Surrogate-model predictions

{"compound": "VTc (110) (Pm-3m) grown on PtAl (110) (P213)", "method": "surrogate r2SCAN+rVV10", "work per unit area to separate the interface into two free surfaces [J m-2]": 3.8}
{"compound": "aluminum (111) (Fm-3m) grown on V6Si5 (010) (Ibam)", "method": "surrogate r2SCAN+rVV10", "work per unit area to separate the interface into two free surfaces [J m-2]": 3.07}
{"compound": "P63/mmc Co(0001) on R-3m SrZrN2(10-14)", "method": "surrogate r2SCAN+rVV10", "remark": "this method failed a lab check: work of separation", "work per unit area to separate the interface into two free surfaces [J m-2]": 1.18}
{"compound": "P4/mbm Mo3B2(201) on P6222 CrSi2(10-10)", "method": "surrogate r2SCAN+rVV10", "remark": "this method failed a lab check: work of separation", "work per unit area to separate the interface into two free surfaces [J m-2]": 4.46}